Estimates from a network trained on simulations for materials that may not exist (not first-principles results)

We ran ML-DFT (r2SCAN) on Ni6Ga10In3Ge11 in R3m and found that its shear modulus of elasticity is 38.3 GPa.
When β-Al0.25In0.5Ga1.25O3/β-Ga2O3 on β-AlGaO3(001) is calculated with an ML model of a dielectric-dependent hybrid+SOC (remark: this method failed a lab check), the E_v(β-Al0.25In0.5Ga1.25O3) - E_v(β-Ga2O3) is 0.28 eV.
We ran ML-r2SCAN+U on the (22-1) surface of Ga2MnNa2O6 in C2/m and found that its E_surf is 0.94 J/m2.
When the (100) surface of IrMn5Ti6 in Immm is calculated with ML-DFT (r2SCAN), the electron work function is 4.36 eV.
When a ZrGe2 contact to H-terminated diamond(110) is calculated with ML-DFT (r2SCAN), the specific interface energy γ_i is 0.38 J/m2.
We ran ML-r2SCAN+rVV10 on Sr4SiSb4 in P-43n and found that its isotropic average of the lattice thermal conductivity tensor at 300 K without isotopic disorder (phonon Boltzmann equation, r2SCAN meta-GGA) is 1.66 W/(m K).
We ran ML-hybrid DFT (HSE06) on the (102) surface of Ba2ZrON2 in P4/nmm (from the bulk band edges) and found that its ionization potential is 2.67 eV.
We ran ML-DFT (r2SCAN) on B in dilute solid solution in platinum (Pt) and found that its enthalpy of dissolution of the solute from its elemental form is -0.12 eV.
When Hf2O3S3 in Pm is calculated with ML-r2SCAN and r2SCAN+rVV10, the total (electronic + ionic) dielectric constant is 11.4.
We ran ML-r2SCAN+rVV10 on Sr2Ta2O7(010) [Cmcm] covered by Cr3C2(100) [Pnma] (remark: this method failed a lab check) and found that its W_sep is 1.59 J/m2.
We ran ML-HSE06+SOC on the Cd0.25Mg0.75S–Ge heterointerface on a (001) GaAs substrate (remark: this method failed a lab check) and found that its E_v(Cd0.25Mg0.75S) - E_v(Ge) is -2.43 eV.
We ran ML-r2SCAN+U on the (110) surface of Fe5KO8 in P4332 (from the bulk band edges) and found that its ionization potential is 5.63 eV.